Estimated by a model fitted to DFT

CoAl(110) in contact with NaCl(001) (rock salt structure); surrogate r2SCAN+rVV10 (remark: this method failed a lab check: a work of adhesion's change between two substrates); work of separation 0.3 J/m²
Ti2O(0001) on top of CoGa(111); surrogate r2SCAN+rVV10; work of separation 5.3 J/m²
Pm-3m YZn(100) on Pm-3n Nb3Ge(100); surrogate r2SCAN+rVV10; work of separation 3.5 J/m²
Pt2B(10-10) on top of TaSb2(20-1); surrogate r2SCAN+rVV10; work of separation 1.9 J/m²
AuI(001) on top of ThSe2(100); surrogate r2SCAN+rVV10; work of separation 0.2 J/m²
SrPd5(10-10) on top of WN(0001); surrogate r2SCAN+rVV10; work of separation 4.4 J/m²
I4/mmm HfH2(112) on Pa-3 PtP2(110); surrogate r2SCAN+rVV10 (remark: this method failed a lab check: work of separation); work of separation 3 J/m²
CoSi(111) on top of LaZn5(10-10); surrogate r2SCAN+rVV10; work of separation 3.1 J/m²
Sc(0001) in contact with N-terminated MoN(11−20) (δ-MoN structure); surrogate r2SCAN+rVV10 (remark: this method has passed no lab check, and failed one on pairs that react); work of separation 5.6 J/m²
Ga(010) in contact with TaN(001) (rock salt structure); surrogate r2SCAN+rVV10 (remark: this method has passed no lab check, and failed one on pairs that react); work of separation 1.8 J/m²
Cu3Au(111) in contact with V-terminated V2AlC(0001) (211 MAX structure); surrogate r2SCAN+rVV10 (remark: this method has passed no lab check, and failed one on pairs that react); work of separation 4.1 J/m²
Mo2GaC(0001) on top of ZrB12(100); surrogate r2SCAN+rVV10; work of separation 4.9 J/m²
Ti5Se4(110) on top of NaBr(100); surrogate r2SCAN+rVV10 (remark: this method failed a lab check: work of separation); work of separation 0.3 J/m²
ZrB12(111) on top of ZrB2(10-11); surrogate r2SCAN+rVV10; work of separation 4.4 J/m²
TaB2(10-11) on top of HoS(100); surrogate r2SCAN+rVV10; work of separation 1.7 J/m²
FePt(001) on top of Gd2BiO2(001); surrogate r2SCAN+rVV10; work of separation 3.6 J/m²
IrF3(10-14) on top of GaF3(10-14); surrogate r2SCAN+rVV10; work of separation 2.8 J/m²
C2/m AlNbO4(20-1) on C2/c BiO2(100); surrogate r2SCAN+rVV10; work of separation 1.1 J/m²
MgAg(100) on top of ScNi2(100); surrogate r2SCAN+rVV10; work of separation 3.1 J/m²
LiO(0001) on top of Rb2PtC2(10-10); surrogate r2SCAN+rVV10; work of separation 1.3 J/m²
ScB12(111) on top of rhombohedral Al2O3(01-12); surrogate r2SCAN+rVV10 (remark: this method failed a lab check: work of separation); work of separation 1.9 J/m²
Im-3m Na(100) on F-43m BN(100); surrogate r2SCAN+rVV10 (remark: this method failed a lab check: work of separation); work of separation 1.7 J/m²
Sr(001) in contact with MoB2(10−14) (rhombohedral MoB2 structure); surrogate r2SCAN+rVV10 (remark: this method has passed no lab check, and failed one on pairs that react); work of separation 2.2 J/m²
CuAu3(111) on top of TlAgTe(101); surrogate r2SCAN+rVV10 (remark: this method failed a lab check: work of separation); work of separation 1.1 J/m²